According to ML-HSE06 + spin-orbit coupling, the junction between In0.25Al0.625Ga0.125As0.0625Sb0.9375 and aluminum arsenide, (001) orientation, at the in-plane lattice constant of GaAs0.3125Sb0.6875 (remark: this method failed a lab check) has a hole barrier from the first layer into the second of 0.9 eV. At the ML-r2SCAN+rVV10 level, monoclinic NaTaCd4Te12 (C2/m, #12) (remark: without LO-TO splitting) shows a highest zone-center phonon frequency of 198 cm-1.